Estimated by a model fitted to DFT

polar orthorhombic HfO2, Bi in interstitial configuration, q = +5; ML-predicted HSE06; migration barrier 2.71 eV
Al2O3 (C2/m), interstitial Pd diffusion, θ-phase, charge +1; ML-estimated r2SCAN; migration enthalpy 0.35 eV
LiTaO3 (R3c), Ga migration by the interstitial mechanism, rhombohedral, charge +1; ML-r2SCAN; rate-limiting migration barrier 1.02 eV
SiC, Mn_C with a neighbouring V_C carrying total charge -2, 4H; ML-estimated r2SCAN; migration energy 3.92 eV
rhombohedral lanthanum aluminate, interstitial vanadium diffusion, 2+ charge state; ML-DFT (r2SCAN); migration barrier 2.02 eV
orthorhombic YF3, 0 state of the Co interstitial; estimated HSE06; migration barrier 0.61 eV
SiO2, +1 state of H interstitial, α-quartz; ML-HSE06; rate-limiting migration barrier 0.42 eV
Sc2O3 (Ia-3), +1 state of vacancy-assisted As on O sites (with V_O), bixbyite; surrogate HSE06; migration barrier 2.33 eV
La2O3 (P-3m1), Si substituting O and migrating via a O vacancy with charge +2, hexagonal; estimated r2SCAN; rate-limiting migration barrier 1.64 eV
ZrO2, Zn interstitial carrying total charge +2, monoclinic; estimated HSE06; kinetic barrier to long-range diffusion 2.19 eV
MoS2, Sb(i), q = -1, bulk 2H; surrogate HSE06; migration enthalpy 0.91 eV
BN (F-43m), La migration by the vacancy mechanism, zinc-blende, on B's site, paired with a vacancy of B, charge -3; ML-predicted HSE06; migration barrier 4.06 eV
β-Si3N4, C in interstitial configuration [0]; ML-predicted r2SCAN; migration barrier 1.17 eV
crystalline InGaZnO4, with Ga and Zn ordered in rows, +3 state of the Ta interstitial; surrogate r2SCAN; diffusion barrier 1.13 eV
ZnS (F-43m), N_int carrying total charge 0, zinc-blende; estimated r2SCAN; hopping barrier for long-range diffusion 1.51 eV
GeO2 (P3121), interstitial C diffusion, α-quartz, charge +4; surrogate r2SCAN; rate-limiting migration barrier 1.31 eV
TiC (Fm-3m), migration of interstitial fluorine, rock-salt; ML-estimated r2SCAN; migration barrier 2.74 eV
germanium, P(i)(+3); ML-predicted HSE06; kinetic barrier to long-range diffusion 1.26 eV
Au, Cr_Au with a neighbouring V_Au, fcc; surrogate r2SCAN; energy barrier for diffusion (excluding formation) 0.76 eV
BAs (F-43m), interstitially diffusing Pt in the +2 charge state, zinc-blende; ML-estimated HSE06; activation energy for migration 1.81 eV
GaP (F-43m), vanadium migration by the interstitial mechanism, zinc-blende, charge +1; surrogate hybrid DFT (HSE06); migration barrier 1.06 eV
bixbyite In2O3, N interstitial carrying total charge -1; surrogate r2SCAN; migration energy 1.84 eV
WC-type TaN, Li on Ta moving with a neighbouring V_Ta; ML-r2SCAN; migration enthalpy 2.95 eV
NiSi2, substitutional Al on the Si sublattice diffusing with a Si vacancy, fluorite-type; estimated r2SCAN; energy barrier for diffusion (excluding formation) 1.75 eV